Estimates, from a fitted model

# ML-estimated hardness [GPa]; ML-estimated volume modulus [GPa]; ML-estimated thermal conductivity [W/m·K]
Ir0.6Ni0.4 | 2.57 292 70
CoSbTe | 7.1 99 5.4
CTbTe₂ (R3̄m) | 2.50 47.4 2.60
Gd₂Mn | 1.58 37.8 2.89
Mn₁.₄₁Al₀.₅₉ | 6.5 112 12.2
GeMo5 | 9.0 253 23.7
Ru2AlB2 (Cmmm) | 10.7 216 29.3
MgO₃Se | 5.0 90 3.07
Zr₀.₈₁Ta₀.₁₉B₂ | 21.9 244 86
NPMgV0.6Cr0.4Zr | 7.5 135 3.54
F₆Se | 0.95 6.9 1.47
B₆Fe₁₂Tb | 14.4 207 13.2
B₄Ca | 23.2 153 21.7
BiP | 1.14 43.8 7.7
Nb₇Pt₆ | 7.2 252 18.6
Cu₀.₀₂₇Pt₁.₉₀₉Ir₀.₀₁₂Fe₁.₀₉Ni₀.₉₆₂ | 2.89 221 43.8
Al₄GeO₄ | 10.0 108 7.5
Nb0.5Pt0.5C0.93 | 12.5 257 17.2
Nb₀.₉₉Rh₀.₀₁ | 0.99 174 42.7
LiS₃ | 1.39 20.1 2.32
LaW₅ | 7.9 199 21.9
Cr₃N (Pm3̄n) | 12.8 235 9.7
Be0.32Zn0.68O | 6.9 158 14.5
BNi₅RuSc₂ | 8.5 181 8.3